These calculated values have been blurred a little, so none is exact

Compound  Space group  Case  Functional  Remark  Result
cubic GaP  -  Mg replacing a Ga atom paired with a Zn_Ga substitution  approximate HSE06  -  transition level for -1/-2 relative to the VBM 0.43 eV
bulk 2H-WSe2  -  Nb on W's site next to a vacancy of W  approximate HSE06  -  (-1/-2) level measured from the valence band maximum 0.43 eV
rock-salt MgO  -  N_O-N_O complex  approximate HSE06  N_O–N_O(+4) may not be converged  E(+4/+3) − E_VBM 0.17 eV
wurtzite AlN  -  one Ti atom in place of a host Al atom immediately neighbouring O on the N sublattice  approximate HSE06  -  ε(+2/+1) above the valence band maximum 2.4 eV
BN  F-43m  V_B-V_N pair  approximate HSE06  -  +2/+1 charge-state transition energy above the VBM 1.44 eV
monoclinic ZrO2  P21/c  complex of Ti substituting for Zr and one Mg atom in place of a host Zr atom at nearest-neighbour separation  approximate HSE06  -  ε(-2/-3) − E_V 4.53 eV
β-Ga2O3  C2/m  S on O's site next to interstitial H  approximate HSE06  -  ε(+3/+1) above the valence band maximum 1.21 eV
cubic diamond (C)  -  N_C substitutional defect next to Ge at a site normally held by C  approximate HSE06  -  transition level above valence band (0/-1) 4.24 eV
wurtzite ZnO  -  first-neighbour pair formed by one Sn atom in place of a host Zn atom and substitutional Ag on the Zn site  approximate HSE06  at or just beyond a band edge in HSE06  transition level above valence band (+1/0) 2.87 eV
bixbyite Sc2O3  -  N_O-V_Sc pair  approximate HSE06  -  transition level above valence band (+4/+2) 1.23 eV
β-Si3N4  -  Mg in place of one Si atom paired with a N vacancy  approximate HSE06  -  -2/-3 level relative to the VBM 4.94 eV
wurtzite GaN  P63mc  nearest-neighbor pair of the Ga vacancy and Zn in place of one Ga atom  approximate HSE06  Zn_Ga–v_Ga(+1) can rearrange into a lower defect; the host may rearrange around Zn_Ga–v_Ga(+1); Zn_Ga–v_Ga(0) can rearrange into a lower defect; the host may rearrange around Zn_Ga–v_Ga(0); Zn_Ga–v_Ga can rearrange into a lower defect  +1/0 charge-state transition energy above the VBM 1.43 eV
monoclinic HfO2  -  nearest-neighbor pair of silicon on the hafnium site and lanthanum on the hafnium site  approximate HSE06  -  transition level for 0/-1 relative to the VBM 1.08 eV
Hf0.5Zr0.5O2 in hafnia's polar orthorhombic form, with Hf and Zr in alternate (001) planes  -  Al on Zr's site next to Ta on Hf's site  approximate HSE06  -  -1/-2 ionization level above the VBM 5.6 eV
α-Al2O3  -  complex of a nitrogen atom occupying an oxygen site and yttrium substituting for aluminum  approximate HSE06  -  (0/-1) level measured from the valence band maximum 2.88 eV
B3 AlAs  -  Be substituting for Al paired with the Al vacancy  approximate HSE06  Be_Al–v_Al can rearrange into a lower defect  ε(-3/-4) − E_V 2.01 eV
bixbyite Y2O3  -  Ge_Y substitution beside an Al_Y substitution  approximate HSE06  some electrons of Al_Y–Ge_Y(-3) may be the host's own  -1/-3 charge-state transition energy above the VBM 5.59 eV
zircon (ZrSiO4)  -  O vacancy beside substitutional N on the O sublattice  approximate HSE06  N_O–v_O(+1) has rearranged away from the named sites  thermodynamic +1/-1 level above the valence band 3.65 eV
CaF2  Fm-3m  interstitial F next to interstitial F  approximate HSE06  -  ε(-1/-2) referenced to the valence band edge 1.79 eV
rhombohedral LaAlO3  R-3c  empty O lattice site immediately neighbouring N substituting for O  approximate HSE06  N_O–v_O(+6) may not be converged; N_O–v_O(+5) may not be converged  transition level above valence band (+6/+5) 0.97 eV
hexagonal La2O3  -  complex of a single Si atom replacing La and F at a site normally held by O at nearest-neighbour separation  approximate HSE06  -  (+2/0) level measured from the valence band maximum 4.51 eV
bixbyite In2O3  -  gallium in place of one indium atom  approximate HSE06  -  +1/0 charge-state transition energy above the VBM 0.47 eV
alpha-quartz GeO2  P3121  Al on Ge's site next to P on Ge's site  approximate HSE06  the host may rearrange around Al_Ge–P_Ge(-2); Al_Ge–P_Ge(-2) may not be converged; at or just beyond a band edge in HSE06  E(0/-2) − E_VBM 5.21 eV
silicon  -  nearest-neighbor pair of an iron atom at an interstitial site and a boron atom occupying a silicon site  approximate HSE06  -  transition level above valence band (+1/0) 0.61 eV